| Crystal | Space group | Theory | Reflectivity below the band gap |
|---|---|---|---|
| MgTeO4 | P21/c | ML-r2SCAN+U and HSE06 | 0.09 |
| HgCoGa4Se8 | P-4 | ML-HSE06 | 0.20 |
| ZnMnGa4Se8 | C2 | ML-r2SCAN+rVV10 and PBEsol+U | 0.21 |
| ThNCl (thorium nitride chloride) | P4/nmm | ML-r²SCAN | 0.16 |
| BaSr3CuSb4Se12 | P-1 | ML-r2SCAN and r2SCAN+rVV10 | 0.27 |
| RbCeSe2 | R-3m | ML-r2SCAN+rVV10 and HSE06 | 0.13 |
| Cu2GaAlO5 | P-1 | ML-r2SCAN+U and HSE06 | 0.11 |
| MgTi4SnAs2O13 | C2/m | ML-HSE06 | 0.13 |
| Sc3(SeO3)4F | P63 | ML-r²SCAN | 0.09 |
| SN2 | C2 | ML-r²SCAN | 0.09 |
| TaSbO4 | Pna21 | ML-r²SCAN | 0.16 |
| CdCu2PbSeS3 | P-1 | ML-r²SCAN | 0.30 |
| MnAu2F12 | C2 | ML-r2SCAN and r2SCAN+rVV10 | 0.09 |
| CaTeO4 (calcium tellurate) | P1 | ML-HSE06 | 0.09 |
| MnBi2O2F4 | Cmc21 | ML-HSE06 | 0.10 |
| NaI3O8 | P-4 | ML-HSE06 | 0.10 |
| LiNdS2 | R-3m | ML-r²SCAN | 0.16 |
| LiCa2I5 | C2/c | ML-HSE06 | 0.10 |
| PbCdO2 | Pnma | ML-HSE06 | 0.16 |
| Zn3(PO4)2 (zinc phosphate) | R3 | ML-r²SCAN | 0.059 |
| Li2CoTlS4 | Pc | ML-HSE06 | 0.17 |
| SrGd2Se4 | I-42d | ML-r²SCAN | 0.22 |
| Cs6K4Ni15Se20 | P63/m | ML-r2SCAN and r2SCAN+rVV10 | 0.20 |
| LiInAs2O7 | C2 | ML-r²SCAN | 0.08 |